## amorphous Se36Sb29S15Ti20
ML-r2SCAN with HSE06's shift results
remark: a learned potential made the glass; this method failed a lab check
predicted Tauc gap: 1.26 eV

## indium-aluminum-arsenic-selenium glass (14 at.% In, 6 at.% Al, 36 at.% As and 44 at.% Se)
ML-r2SCAN with HSE06's shift results
remark: a learned potential made the glass; this method failed a lab check
predicted Tauc gap: 1.29 eV

## indium-silicon-selenium-sulfur glass (18 at.% In, 24 at.% Si, 15 at.% Se and 43 at.% S)
ML-r2SCAN with HSE06's shift results
remark: a learned potential made the glass; this method failed a lab check
predicted Tauc gap: 1.94 eV

## Ta-Ba-Ti-W-O glass (cation ratio Ta:Ba:Ti:W = 49:22:15:14)
ML-r2SCAN with HSE06's shift results
remark: a learned potential made the glass; this method failed a lab check
predicted Tauc gap: 4.38 eV

## amorphous Hf59Al41 oxynitride with 38% N
ML-r2SCAN with HSE06's shift results
remark: a learned potential made the glass; this method failed a lab check
predicted Tauc gap: 3.77 eV

## arsenic-phosphorus-tellurium-selenium glass (4 at.% As, 35 at.% P, 9 at.% Te and 52 at.% Se)
ML-r2SCAN with HSE06's shift results
remark: a learned potential made the glass; this method failed a lab check
predicted Tauc gap: 1.40 eV

## yttrium-indium-germanium-tellurium glass (32 at.% Y, 14 at.% In, 12 at.% Ge and 42 at.% Te)
ML-r2SCAN with HSE06's shift results
remark: a learned potential made the glass; this method failed a lab check
predicted Tauc gap: 1.33 eV

## germanium-antimony-selenium glass (17 at.% Ge, 25 at.% Sb and 58 at.% Se)
ML-r2SCAN with HSE06's shift results
remark: a learned potential made the glass; this method failed a lab check
predicted Tauc gap: 1.30 eV

## tantalum-sodium-phosphorus-sulfur glass (35 at.% Ta, 30 at.% Na, 19 at.% P and 16 at.% S)
ML-r2SCAN with HSE06's shift results
remark: a learned potential made the glass; this method failed a lab check
predicted Tauc gap: 2.35 eV

## La-Bi-Ti-O glass (cation ratio La:Bi:Ti = 51:37:12)
ML-r2SCAN with HSE06's shift results
remark: a learned potential made the glass; this method failed a lab check
predicted Tauc gap: 3.50 eV

## La<sub>24.2</sub>Zr<sub>16.1</sub>O<sub>41.8</sub>N<sub>17.9</sub> glass
ML-r2SCAN with HSE06's shift results
remark: a learned potential made the glass; this method failed a lab check
predicted Tauc gap: 3.27 eV

## silver-tellurium-selenium-sulfur glass (13 at.% Ag, 24 at.% Te, 27 at.% Se and 36 at.% S)
ML-r2SCAN with HSE06's shift results
remark: a learned potential made the glass; this method failed a lab check
predicted Tauc gap: 0.67 eV

## Hf-Zr-Ti-La-O glass (cation ratio Hf:Zr:Ti:La = 38:34:14:14)
ML-r2SCAN with HSE06's shift results
remark: a learned potential made the glass; this method failed a lab check
predicted Tauc gap: 4.52 eV

## Hf<sub>21.9</sub>Al<sub>16.5</sub>O<sub>47.4</sub>N<sub>14.2</sub> glass
ML-r2SCAN with HSE06's shift results
remark: a learned potential made the glass; this method failed a lab check
predicted Tauc gap: 4.13 eV

## Nb-La-Si-O glass (cation ratio Nb:La:Si = 57:27:16)
ML-r2SCAN with HSE06's shift results
remark: a learned potential made the glass; this method failed a lab check
predicted Tauc gap: 4.46 eV

## B-Ge-Ta-O glass (cation ratio B:Ge:Ta = 49:41:10)
ML-r2SCAN with HSE06's shift results
remark: a learned potential made the glass; this method failed a lab check
predicted Tauc gap: 5.64 eV

## Al-Sr-O glass (cation ratio Al:Sr = 73:27)
ML-r2SCAN with HSE06's shift results
remark: a learned potential made the glass; this method failed a lab check
predicted Tauc gap: 5.32 eV

## amorphous Na62Te10Sb14Se14
ML-r2SCAN with HSE06's shift results
remark: a learned potential made the glass; this method failed a lab check
predicted Tauc gap: 1.66 eV

## amorphous Pb55Zr37Hf8 oxide
ML-r2SCAN with HSE06's shift results
remark: a learned potential made the glass; this method failed a lab check
predicted Tauc gap: 3.05 eV

## La-Ta-Si-O glass (cation ratio La:Ta:Si = 70:24:6)
ML-r2SCAN with HSE06's shift results
remark: a learned potential made the glass; this method failed a lab check
predicted Tauc gap: 5.16 eV

## germanium-arsenic-selenium-sulfur glass (41 at.% Ge, 7 at.% As, 18 at.% Se and 34 at.% S)
ML-r2SCAN with HSE06's shift results
remark: a learned potential made the glass; this method failed a lab check
predicted Tauc gap: 1.27 eV

## Ta-Bi-Hf-O glass (cation ratio Ta:Bi:Hf = 47:39:14)
ML-r2SCAN with HSE06's shift results
remark: a learned potential made the glass; this method failed a lab check
predicted Tauc gap: 4.08 eV

## germanium-silicon-selenium glass (68 at.% Ge, 9 at.% Si and 23 at.% Se)
ML-r2SCAN with HSE06's shift results
remark: a learned potential made the glass; this method failed a lab check
predicted Tauc gap: 0.58 eV

## germanium-tellurium-selenium-sulfur glass (18 at.% Ge, 24 at.% Te, 28 at.% Se and 30 at.% S)
ML-r2SCAN with HSE06's shift results
remark: a learned potential made the glass; this method failed a lab check
predicted Tauc gap: 1.26 eV

## amorphous Hf92Pb8 oxide
ML-r2SCAN with HSE06's shift results
remark: a learned potential made the glass; this method failed a lab check
predicted Tauc gap: 4.71 eV

## Hf<sub>27.8</sub>Si<sub>7.9</sub>O<sub>50.2</sub>N<sub>14.1</sub> glass
ML-r2SCAN with HSE06's shift results
remark: a learned potential made the glass; this method failed a lab check
predicted Tauc gap: 4.14 eV

## amorphous Nb85Ta11Ti4 oxide
ML-r2SCAN with HSE06's shift results
remark: a learned potential made the glass; this method failed a lab check
predicted Tauc gap: 4.15 eV

## Si-Ba-O glass (cation ratio Si:Ba = 54:46)
ML-r2SCAN with HSE06's shift results
remark: a learned potential made the glass; this method failed a lab check
predicted Tauc gap: 5.89 eV

## germanium-arsenic-selenium glass (35 at.% Ge, 33 at.% As and 32 at.% Se)
ML-r2SCAN with HSE06's shift results
remark: a learned potential made the glass; this method failed a lab check
predicted Tauc gap: 0.82 eV

## amorphous Al39Sb30Y19P12 oxide
ML-r2SCAN with HSE06's shift results
remark: a learned potential made the glass; this method failed a lab check
predicted Tauc gap: 4.31 eV

## amorphous Sb42As8In50
ML-r2SCAN with HSE06's shift results
remark: a learned potential made the glass; this method failed a lab check
predicted Tauc gap: 0.30 eV

## amorphous Ta75Te13Hf12 oxide
ML-r2SCAN with HSE06's shift results
remark: a learned potential made the glass; this method failed a lab check
predicted Tauc gap: 4.48 eV